Neural-network predictions

tetragonal Pu2Rh2Sn (P4/mbm); ML-r2SCAN; largest spin moment within a sphere 4.74 μB
monoclinic C15H21IO2 (P2_1); ML-r²SCAN+rVV10 shifted to the HSE06 gap; birefringence at 589 nm 0.129